Estimates for ideal, clean interfaces

Within ML-r2SCAN+rVV10, OsAs$_2$(010) with a Cr(110) overlayer (remark: this method failed a lab check: work of separation) is found to have a W$_{sep}$ of 3.58 J m-2.

Within ML-r2SCAN+rVV10, Ce(001) on MoN-ended MoN(11−20) (δ-MoN structure) (remark: this method has passed no lab check, and failed one on pairs that react) is found to have a W$_{sep}$ of 3.59 J m-2.

NdGa$_2$(0001) with a MoP(10$\bar{1}$0) overlayer was studied in ML-r2SCAN+rVV10, where its W$_{sep}$ equals 2.99 J m-2.

Within ML-r2SCAN+rVV10, the spinel-type ZnGa$_2$O$_4$(001)/Pd(001) interface (remark: this method failed a lab check: a work of adhesion's change between two substrates) is found to have a W$_{sep}$ of 1.45 J m-2.

Within ML-r2SCAN+rVV10, K$_2$Te(111) with a Na(111) overlayer (remark: this method failed a lab check: work of separation) is found to have a W$_{sep}$ of 0.38 J m-2.

the ilmenite-type MgTiO$_3$(10$\bar{1}$4)/Ta(110) interface was studied in ML-r2SCAN+rVV10 (remark: this method failed a lab check: a work of adhesion's change between two substrates), where its W$_{sep}$ equals 1.98 J m-2.

NbIr$_3$(100) with a PtSb(10$\bar{1}$0) overlayer was studied in ML-r2SCAN+rVV10, where its W$_{sep}$ equals 3.11 J m-2.

Within ML-r2SCAN+rVV10, TiAl(110) with a NiS(10$\bar{1}$1) overlayer is found to have a W$_{sep}$ of 3.1 J m-2.

Within ML-r2SCAN+rVV10, RbHoS$_2$(0001) with a Co$_2$MnAl(111) overlayer (remark: this method failed a lab check: work of separation) is found to have a W$_{sep}$ of 0.4 J m-2.

BaCl$_2$(001) with a NbSe$_2$(0001) overlayer was studied in ML-r2SCAN+rVV10 (remark: this method failed a lab check: work of separation), where its W$_{sep}$ equals 0.32 J m-2.

Ni$_3$S$_2$(10$\bar{1}$1) with a SrTl(111) overlayer was studied in ML-r2SCAN+rVV10, where its W$_{sep}$ equals 1.46 J m-2.

the Co2Si-type Ni$_2$Si(100)/Cd(0001) interface was studied in ML-r2SCAN+rVV10 (remark: this method has passed no lab check, and failed one on pairs that react), where its W$_{sep}$ equals 1.97 J m-2.